Estimated by a model fitted to DFT

Crystal & Symmetry & Case & Theory & Remark & Result \\
\hline
indium gallium zinc oxide (InGaZnO$_4$) & P2/m & ($\mathrm{S_{O}}$–$\mathrm{Hf_{In}}$) defect complex, chemically ordered alloy & ML-estimated HSE06 & - & E$_{bind}$ for $\mathrm{Hf_{In}}^{1+}$ + $\mathrm{S_{O}}^{0}$ -> ($\mathrm{Hf_{In}}$–$\mathrm{S_{O}}$)$^{1+}$ (positive means attraction) -0.15 eV \\
CuAu-type In$_{0.5}$Ga$_{0.5}$As & - & ($\mathrm{Zr_{In}}$–$\mathrm{Na_{In}}$) defect complex, chemically ordered alloy & surrogate HSE06 & - & E$_{bind}$ for $\mathrm{Na_{In}}^{2-}$ + $\mathrm{Zr_{In}}^{1+}$ -> ($\mathrm{Na_{In}}$–$\mathrm{Zr_{In}}$)$^{1-}$ (positive means attraction) 0.57 eV \\
germanium-I & - & ($\mathrm{Co_{i}}$–$\mathrm{Al_{Ge}}$) defect complex & ML-predicted HSE06 & - & E$_{bind}$ for neutral defects (positive means attraction) 1.24 eV \\
zirconium oxide (ZrO$_2$) & P4$_2$/nmc & diffusion of zirconium-site iron via zirconium vacancies, tetragonal, triply negative & surrogate r²SCAN & - & migration barrier 3.04 eV \\
α-aluminium oxide & - & ($\mathrm{Sn_{Al}}$–$\mathrm{Mg_{Al}}$) defect complex & ML-predicted HSE06 & - & E$_{bind}$ for $\mathrm{Mg_{Al}}^{0}$ + $\mathrm{Sn_{Al}}^{1+}$ -> ($\mathrm{Mg_{Al}}$–$\mathrm{Sn_{Al}}$)$^{1+}$ (positive means attraction) 0.15 eV \\
magnesia (MgO) & Fm-3m & ($\mathrm{Te_{O}}$–$\mathrm{Cl_{O}}$) defect complex & ML-predicted HSE06 & - & E$_{bind}$ for $\mathrm{Cl_{O}}^{1+}$ + $\mathrm{Te_{O}}^{2+}$ -> ($\mathrm{Cl_{O}}$–$\mathrm{Te_{O}}$)$^{3+}$ (positive means attraction) -0.24 eV \\
beta-trisilicon tetranitride & P6$_3$/m & ($\mathrm{Zn_{Si}}$–$\mathrm{I_{N}}$) defect complex & surrogate HSE06 & - & E$_{bind}$ for $\mathrm{I_{N}}^{2+}$ + $\mathrm{Zn_{Si}}^{2-}$ -> ($\mathrm{I_{N}}$–$\mathrm{Zn_{Si}}$)$^{0}$ (positive means attraction) 3.22 eV \\
monoclinic hafnium dioxide & - & ($\mathrm{Ba_{Hf}}$–$\mathrm{B_{Hf}}$) defect complex & ML-estimated HSE06 & shallow levels aren't counted & transition level ε(1-/3-) measured from the VBM 2.29 eV \\
2H-tungsten(IV) selenide & P6$_3$/mmc & vanadium interstitial next to a chlorine interstitial & ML-HSE06 & - & E$_{bind}$ for $\mathrm{Cl_{i}}^{0}$ + $\mathrm{vanadium_{i}}^{1+}$ -> ($\mathrm{Cl_{i}}$–$\mathrm{vanadium_{i}}$)$^{1+}$ (positive means attraction) 0.8 eV \\
α-quartz SiO2 & P3221 & I on O's site next to a vacancy of Si & surrogate HSE06 & - & E$_{bind}$ for $\mathrm{I_{O}}^{1+}$ + $\mathrm{V_{Si}}^{0}$ -> ($\mathrm{I_{O}}$–$\mathrm{V_{Si}}$)$^{1+}$ (positive means attraction) 7.45 eV \\
CaF2 & Fm-3m & B on Ca's site next to a vacancy of Ca & estimated HSE06 & shallow levels aren't counted & transition level ε(2+/1+) measured from the VBM 0.8 eV \\
4H-carborundum & - & ($\mathrm{F_{i}}$–$\mathrm{Pd_{C}}$) defect complex & ML-estimated HSE06 & shallow levels aren't counted & transition level ε(1+/0) measured from the VBM 1.13 eV \\